Ag2VO2(AsO4) (P-1)
functional: ML-DFT-r2SCAN
static relative permittivity: 15.2

intermetallic WPtPd (R-3m)
functional: ML-DFT-PBEsol
bulk modulus B: 280 GPa

chalcopyrite MgSiSb2
functional: ML-DFT-HSE06
estimated Eg: 1.34 eV

V3Bi gate electrode on a-ZrO2, with 2 interfacial O atoms per nm²
functional: ML-DFT-r2SCAN
remark: a learned potential made the glass
unrelaxed work of separation: 1.95 J m⁻²